Estimates, from a fitted model

For each compound: ML-estimated band-gap energy [electron-volts]; ML-estimated volume per atom V₀ [Å³]; ML-estimated enthalpy of formation [eV/atom]; ML-estimated bulk modulus [GPa]; ML-estimated thermal conductivity k [W/(m K)]
NbSeO is 0.79, 17.51, -1.81, 60, 4.5
Sr6Fe2SnTe11 is 0.43, 32.6, -1.21, 34.3, 0.59
Ge0.1Si0.9O2 is 7.74, 12.76, -3.02, 45.1, 4.1
CoCl is 2.46, 18.67, -0.71, 30.2, 3.9
Cu2Zn0.9Fe0.1GeTe4 is 0.85, 26.7, -0.24, 53, 3.0
Rb2.94Tl0.06GaS3 (C2/m) is 3.25, 31.1, -1.32, 20.7, 0.78
VCu4Se4 is 1.01, 19.65, -0.42, 56, 1.4
Li5InTe4 (P21/m) is 2.07, 25.9, -0.95, 23.9, 1.6
Mg3Sb1.22Bi0.78 is 0.27, 26.6, -0.44, 41.1, 1.3
Lu0.98Eu0.02PO4 is 8.69, 11.56, -3.40, 171, 9
LaMnAsS is 0.92, 23.2, -1.53, 57, 3.4
RbTl4Te6PS2 is 1.01, 33.3, -0.34, 17.6, 0.33
Yb0.99Ca0.01VO4 is 3.80, 12.89, -3.14, 142, 4.2
RbTl2FeGeSe5 is 1.31, 29.5, -0.58, 22.3, 0.50
Be3Sb0.6As1.4 is 0.75, 15.11, -0.19, 76, 11
NiGe2O5 is 3.75, 10.42, -1.80, 173, 7.5
Zn2Si is 0.90, 17.36, -0.06, 77, 9
Ba2MgO2Cl2 (I4/mmm) is 5.09, 20.4, -2.99, 58, 1.5
Bi2Nb7HO14 is 0.56, 13.15, -2.36, 137, 1.9
HV(MoO4)2 (P2/c) is 1.65, 13.18, -1.98, 43.9, 2.4
CoNi2O3 is 3.38, 9.35, -1.29, 181, 14
Cu0.92Mg0.08CSOI0.04 (R3m) is 3.13, 17.58, -0.55, 25.0, 1.7
Sn0.92Ge0.08Se2 is 1.27, 26.5, -0.40, 30.1, 2.9
K2Pd0.92Sb0.08Cl4 is 1.83, 29.3, -1.62, 13.8, 1.1
KV2P3O13 is 2.10, 13.07, -2.46, 45.7, 2.7
ZnIn2Te2.66Se1.34 is 1.50, 30.7, -0.55, 34.1, 1.7
Pt0.297Cu0.693Pd0.08Se2 is 0.57, 20.5, -0.25, 57, 2.0
TmFe0.92Cu0.08O3 is 2.01, 11.08, -2.87, 183, 4.5
Sr2ZnP2 is 1.68, 25.5, -1.04, 52, 2.1
Sr2NbBO6 (I4/m) is 3.75, 12.82, -3.15, 120, 2.5
Cs2BiCl5 is 3.29, 34.1, -1.69, 12.1, 0.31
LiTaGa2O6 (P2_1/c) is 4.49, 10.55, -2.57, 143, 3.8